ML-r2SCAN+rVV10 gives I4/mmm Ba2ZrS4(101) on R-3m GeSb2Te4(0001) (remark: this method failed a lab check) a W_sep of 0.32 J m⁻².